Estimates for ideal, clean interfaces

## film of NaCl (100) on t-ZrO2 (001)
ML-r²SCAN+rVV10 results
ideal work of separation (W_sep): 0.3 J/m^2